ML estimates for materials that may not exist (not first-principles results):

YCuZnAl [F-43m, cubic] was studied in ML-r2SCAN, where its ε2 at 1.5 eV excluding the intraband (Drude) term equals 21.0. Fe13Os3 [Pm-3m] was studied in ML-r2SCAN, where its ε2 at 1.5 eV excluding the intraband (Drude) term equals 29.1. Within ML-r2SCAN, La6TaZn2Ir2Ru2 [P1, triclinic] is found to have an ε2 at 1.5 eV excluding the intraband (Drude) term of 27.1. Within ML-r2SCAN, ordered Pd2Sn0.5Si0.5 [Pnma, orthorhombic] is found to have an ε2 at 1.5 eV excluding the intraband (Drude) term of 25.3. Y2Ti3Al8Ga4Pt12 [P4/nmm] was studied in ML-r2SCAN, where its ε2 at 1.5 eV excluding the intraband (Drude) term equals 26.2. IrCuZn2 [P4/mmm, tetragonal] was studied in ML-r2SCAN, where its ε2 at 1.5 eV excluding the intraband (Drude) term equals 18.7. Within ML-r2SCAN, La3Ni2Ag3 [P-62m, hexagonal] is found to have an ε2 at 1.5 eV excluding the intraband (Drude) term of 21.1. Sr2InPd3Ge4 [P4/nmm, tetragonal] was studied in ML-r2SCAN, where its ε2 at 1.5 eV excluding the intraband (Drude) term equals 16.8. Within ML-r2SCAN, Ca2Pd2Ge [Immm, orthorhombic] is found to have an ε2 at 1.5 eV excluding the intraband (Drude) term of 16.2. Within ML-r2SCAN, Hf5SiCu4 [P4/mmm, tetragonal] is found to have an ε2 at 1.5 eV excluding the intraband (Drude) term of 24.5. La6Ni2Ga [Immm, orthorhombic] was studied in ML-r2SCAN, where its ε2 at 1.5 eV excluding the intraband (Drude) term equals 30.5. Within ML-r2SCAN, BaFeRhP2 [I-4m2] is found to have an ε2 at 1.5 eV excluding the intraband (Drude) term of 15.6.